Neural-network predictions for real and hypothetical materials (not simulated directly):

1. Ga2NiBr6Cl2 (I4/mmm, tetragonal): ML-r2SCAN+U+rVV10 predicted E_g 2.69 eV
2. Be3Cu4Li (Im-3m, cubic): ML-r2SCAN predicted E_g 0.00 eV